Surrogate-model predictions for real and hypothetical materials (not first-principles results)

We ran ML-r2SCAN+rVV10 with HSE06 band edges on substitutional Sm on the K site (Sm_K) in dipotassium telluride (K2Te) in Fm-3m (in the growth environment that most promotes this defect) (remark: further charges may be stable) and found that its formation energy ΔE_f with the Fermi level at the center of the bandgap is -0.24 eV. When substitutional Si on the N site (Si_N) in Sr6N3HBr2 in P-3m1 (in the growth environment that most promotes this defect) is calculated with ML-r2SCAN with HSE06 band edges (remark: further charges may be stable), the formation energy ΔE_f with the Fermi level at the center of the bandgap is 4.08 eV. When MnNi8Ga7 in Pmmm is calculated with ML-r²SCAN, the bulk modulus is 169 GPa. We ran an ML model of the study of adsorption in HSE06 (starting from r2SCAN's structures) on a (010) slab of GaCrC2 (gallium chromium carbide) in Amm2 and found that its energy of adsorption of NH3 from the Heyd–Scuseria–Ernzerhof (HSE06) functional is -0.92 eV.